Compound, Symmetry, Method, Bulk modulus [GPa]
Mn2Co3Si, P6_3/mmc, ML-r2SCAN meta-GGA, 168
Ca4RhPt3, P4/mmm, ML-r2SCAN meta-GGA, 79
Si2H2S3, P-42_1c, ML-r2SCAN+D4, 11.8
Cu5Ti6Ta6O29(OH), P1, ML-r2SCAN+U, 108
Ca4HfN4, P-43m, ML-r2SCAN meta-GGA, 89
Pb8AsTe4S3, R-3m, ML-r2SCAN+rVV10, 51.3
Pt13Fe2, C2/m, ML-r2SCAN meta-GGA, 255
Sn32GeP31, P-43m, ML-r2SCAN+rVV10, 60